Please note that all values here are machine-learned estimates of the indicated method's results, not actual calculations or measurements. Some random noise has been added.

If you need the interface segregation energy for a single N interstitial located at the Si(110)/SrGe boundary (remark: an idealized interface), ML-estimated r2SCAN gives -1.8 eV.
Checked the ML-estimated r2SCAN interface segregation energy (lowest-energy interface site minus semiconductor bulk site) for an interface between Cr3Ge and SiGe(001) containing the Na interstitial (remark: an idealized interface) and got about -1.5 eV.
ML-estimated r2SCAN | the CaGe/Ge(110) interface with Se at a site normally held by Ge (remark: an idealized interface) | interface segregation energy (referenced to the dopant inside the semiconductor, negative if the best interface site attracts it) | -2.4 eV
The ML-estimated r2SCAN prediction for the energy of segregation (dopant at the optimal interface site minus dopant in the semiconductor) of one Ni atom in an interstitial position at the BaGe6 (relaxed from COD 4341768)/Si(110) interface (remark: an idealized interface) is -0.5 eV.
Evaluating the bulk-to-interface segregation energy for the Be-on-Si substitution at the interface of GdSi2 on Si(110) (remark: an idealized interface) with ML-estimated r2SCAN gives about -1.6 eV.
System: one Ge atom in place of a host Si atom at the interface of Si(001) with an overlayer of amorphous B0.9Hf0.1O1.55 (remark: an idealized interface; a learned potential made the glass); functional: ML-estimated r2SCAN; dopant segregation energy (best interface site relative to the semiconductor interior, negative if the interface is preferred): -0.2 eV.
Applied to a substitutional B atom at the junction of Sn (white tin) and Si(111) (remark: an idealized interface), ML-estimated r2SCAN gives the minimum segregation energy (interface minus semiconductor interior, at the most favourable site) as -0.4 eV.
